formula; space group; method; reflectance (λ = 650 nm) [%]
HfV2Si4Sb2; C2; ML-DFT (r2SCAN); 51.8
tetragonal SrPd2SiB; I4mm, tetragonal; ML-DFT (r2SCAN); 55.2
hexagonal Ni3ZnC2; P63/mmc, hexagonal; ML-DFT (r2SCAN); 52.0
cubic MgRhNiGa; F-43m, cubic; ML-DFT (r2SCAN); 55.2
orthorhombic ScTb2Sb3; Immm, orthorhombic; ML-r2SCAN+rVV10; 41.8
tetragonal CaSc2AlSi; P4/nmm, tetragonal; ML-DFT (r2SCAN); 49.2
cubic AuZr2As4; Fd-3m, cubic; ML-DFT (r2SCAN); 51.1
Zr4Co4Ge7; I4/mmm; ML-DFT (r2SCAN); 48.5